Estimates for ideal, clean interfaces

At the ML-r2SCAN+rVV10 level, the Ru₄Si₃(001)/Ni(111) interface shows a work of separation of 3.99 J/m². At the ML-r2SCAN+rVV10 level, Im-3m K(111) on P-3m1 HfS2(0001) (remark: this method failed a lab check: work of separation) shows a work of separation of 0.98 J/m². According to ML-r2SCAN+rVV10, the Cu₂GeTe₃(101)/SrZn₂P₂(0001) interface (remark: this method failed a lab check: work of separation) has a work of separation of 1 J/m². At the ML-r2SCAN+rVV10 level, I41md TaAs(001) on P6/mmm ZrB2(11-20) shows a work of separation of 5.11 J/m². According to ML-r2SCAN+rVV10, P63mc CdSe(10-10) on P42/mnm ZnF2(110) has a work of separation of 0.4 J/m². According to ML-r2SCAN+rVV10, the Nb₄O₅(100)/Ca₄P₂O(110) interface (remark: this method failed a lab check: work of separation) has a work of separation of 1.46 J/m². At the ML-r2SCAN+rVV10 level, the Al(100)/MnS(100) interface (remark: this method failed a lab check: work of separation) shows a work of separation of 0.81 J/m². At the ML-r2SCAN+rVV10 level, R-3m NaYS2(0001) on I-42d CuInSe2(101) shows a work of separation of 0.36 J/m².